Estimated by a model fitted to DFT

* B20 PdGa(110)/L21 Co₂FeAl(110): ML-estimated r²SCAN+rVV10 work of separation 3.5 J/m²
* WC-type ZrTe(112̄0)/hcp Er(101̄0): ML-estimated r²SCAN+rVV10 work of separation 2 J/m²
* hexagonal Co(101̄0)/hexagonal Sr(101̄1): ML-estimated r²SCAN+rVV10 work of separation 2.5 J/m²
* bcc Li(110)/tetragonal V₃B₂(100): ML-estimated r²SCAN+rVV10 work of separation 2.5 J/m²
* NaCl-type ThGe(100)/fcc Pt(111): ML-estimated r²SCAN+rVV10 work of separation 3.9 J/m²
* P42/mnm IrO2(110) on R-3m CsICl2(01-12): ML-estimated r²SCAN+rVV10 (remark: this method failed a lab check: work of separation) work of separation 1.3 J/m²
* fcc Pt(110)/rhombohedral MgCN₂(011̄2): ML-estimated r²SCAN+rVV10 (remark: this method failed a lab check: work of separation) work of separation 0.9 J/m²
* hexagonal Sm(0001)/orthorhombic YGe(010): ML-estimated r²SCAN+rVV10 work of separation 2.2 J/m²
* tetragonal Ti₃Ge(110)/fcc Rh(110): ML-estimated r²SCAN+rVV10 work of separation 5.2 J/m²
* body-centered tetragonal In(001)/rhombohedral AlF₃(011̄2): ML-estimated r²SCAN+rVV10 (remark: this method failed a lab check: work of separation) work of separation 0.2 J/m²
* P63/mmc Mg(10-10) on Im-3m W(110): ML-estimated r²SCAN+rVV10 work of separation 2.9 J/m²
* hexagonal Re(0001)/cubic InP(111)A: ML-estimated r²SCAN+rVV10 (remark: this method failed a lab check: work of separation) work of separation 3.3 J/m²